A fitted model's guesses (not calculations):

ML-DFT-PBEsol predicts that Ba$_{3}$GeTe$_{2}$S$_{2}$ (Pnma, No. 62) has a magnetic moment of 0.000 μB/atom.
ML-r2SCAN+rVV10 gives SnGa$_{2}$O$_{3}$ (P$\bar{3}$m1, No. 164) a magnetic moment of 0.000 μB/atom.